Estimates, from a fitted model

# ML-estimated bandgap [eV]; ML-estimated Hill shear modulus [GPa]; ML-estimated volume modulus [GPa]; ML-estimated volume per atom [Å³]; ML-estimated Debye temperature [kelvins]
Ti3Br8 | 1.53 10 14 27.6 157
Ba2ZnI2Cu2Se2 | 2.42 19 35 28.0 188
FeBi2I2O11 | 2.21 41 90 13.56 309
Mg3As1.6Sb0.4 | 1.23 25 50 23.0 305
La3MgGaS7 | 2.98 29 60 23.0 291
CaInGaTe4 | 1.11 14 26 32.3 170
ScBe3N3 | 2.47 160 170 8.31 1026
Fe1.02Te0.86Se0.14 | 0.48 20 36 21.0 195
CoAgSe2 | 0.42 23 73 18.99 207
Pr6S4N3I | 2.03 33 67 23.4 252
La0.7Ce0.3VO4 (I41/amd) | 2.36 38 110 14.87 374
H3C2Se | 3.18 4.7 9 12.21 202
LaBiSeTeO | 0.25 26 53 26.0 187
AlBi2GaS4Se2 | 1.47 19 38 24.8 209
Bi1.6S0.4SbSe3 | 0.73 18 38 27.7 174
Gd0.6Bi0.4CoO2.968 | 1.43 77 160 11.26 409